# Output of a DFT surrogate

Calculations on Sn (100) bonded to GaPO₄ (01−12) with ML-r2SCAN+rVV10 (remark: this method failed a lab check) yield a work of separation (WoS) of 0.50 J/m^2.
Calculations on CaNi₂Fe₃ in No. 191 with ML-r²SCAN yield a rigidity modulus of 58 GPa.